alpha-Cr, dilute Cu impurity by ML-r2SCAN → heat of solution from its element 0.90 eV